Calculated results with some random noise added

At the approximate HSE06 level, a nearest-neighbor pair of Bi in place of one Si atom and an Al_Si substitution in Si-I shows a binding energy (positive if they attract) (Al_Si(-1) + Bi_Si(+1) → Al_Si–Bi_Si(0)) of 0.77 eV. At the approximate HSE06 level, Y in place of one Al atom beside C at an O site in alpha-Al2O3 in R-3c (remark: C_O–Y_Al(+4) may not be converged; the host may rearrange around C_O–Y_Al(+4); C_O(+4) may not be converged) shows a fixed-charge binding energy (q = +4) of 1.02 eV. At the approximate HSE06 level, the Be_Si substitutional defect next to Sc occupying one Si site in 4H-SiC (remark: Be_Si–Sc_Si can rearrange into a lower defect) shows a binding energy (positive if they attract) (Fermi level at the conduction band's bottom) of -0.89 eV. According to approximate HSE06, a complex of Ga in place of one Al atom and a N atom at an interstitial site in wurtzite AlN has a -1/-3 level relative to the VBM of 5.53 eV. According to approximate HSE06, As on N's site next to interstitial N in wurtzite GaN (remark: As_N–N_i(+3) has rearranged away from the named sites) has an energy of the +3/+1 transition above the valence band top of 1.26 eV. According to approximate HSE06, the +1 state of As_Te + V_Te complex in ZnTe (zinc-blende) has an energy barrier for diffusion (excluding formation) (in all three dimensions) of 2.42 eV. According to approximate HSE06, the 1NN complex of Al on the In sublattice with Hf on the In sublattice in bixbyite In2O3 has a binding energy with pair and constituents neutral of -0.67 eV. According to approximate HSE06, the nearest-neighbour configuration of N substituting for O and the Cu vacancy in Cu2O in Pn-3m has a binding energy for E_F pinned at the conduction band's bottom of -1.6 eV.